B2Mo in #191
functional: ML-r2SCAN meta-GGA
bulk resistivity at room temperature: 13 micro-ohm cm